ML-estimated melting point of Cs₉SbSc₂Se₉ is 809 K at RT.

RbNa2(OH)3 is described by an ML-estimated enthalpy of formation of -1.5 eV/atom.

Yes — the room-temperature ML-estimated bulk modulus of Li₀.₈Rh₀.₂ (#229) is 28.8 GPa.

Importantly, the ML-estimated band gap of BiMn₀.₅Mg₀.₅O₃ is 2.2 electron-volts.